Estimates from a network trained on simulations for real and hypothetical materials:

We ran ML-r2SCAN+rVV10 with HSE06 band edges on a Mo2GaC(0001) contact to hexagonal BN(0001) (remark: this method failed a lab check) and found that its Schottky barrier height for electrons is 2.25 eV. When the ScRu/β-Ga2O3(010) contact is calculated with ML-r²SCAN, the interfacial energy σ is -1.53 J/m2.